These calculated values have been blurred a little, so none is exact

At the approximate HSE level, interstitial H next to interstitial O in monoclinic ZrO2 (P21/c) shows a transition level above valence band (-1/-3) of 4.9 eV.
At the approximate HSE level, a complex of a vacant oxygen site and a titanium-on-indium substitution in cubic In2O3 shows a transition level above valence band (+3/+1) of 2.27 eV.
According to approximate HSE, As on Si's site next to Cl on C's site in 4H-SiC (P63mc) has a transition level above valence band (+1/0) of 2.66 eV.
According to approximate HSE, Al on Si's site next to Si on Hf's site in HfSiO4 (I41/amd) (remark: Al_Si–Si_Hf can rearrange into a lower defect) has a transition level above valence band (-1/-2) of 6.06 eV.
At the approximate HSE level, a complex of a hydrogen interstitial defect and a vacant zinc site in wurtzite ZnO (P63mc) shows a transition level above valence band (+1/0) of 0.01 eV.
At the approximate HSE level, Ga on Hf's site next to Ta on Hf's site in HfZrO4 (Pc) (an ordered alloy) (remark: the host may rearrange around Ga_Hf–Ta_Hf(+2)) shows a transition level above valence band (+2/+1) of 0.75 eV.
According to approximate HSE, Se on As's site next to a vacancy of As in zinc-blende GaAs (F-43m) (remark: the host may rearrange around Se_As–v_As(0); Se_As–v_As can rearrange into a lower defect) has a transition level above valence band (+2/0) of 0.66 eV.
At the approximate HSE level, a complex of a vacant indium site and an oxygen-on-phosphorus substitution in zinc-blende InP (F-43m) (remark: O_P–v_In can rearrange into a lower defect) shows a transition level above valence band (-1/-2) of 0.23 eV.
At the approximate HSE level, a complex of a silicon-on-aluminum substitution and a carbon-on-aluminum substitution in alpha-Al2O3 shows a transition level above valence band (+3/+2) of -0.07 eV.
According to approximate HSE, a complex of substitutional selenium and substitutional indium in c-Si has a transition level above valence band (+1/0) of 0.8 eV.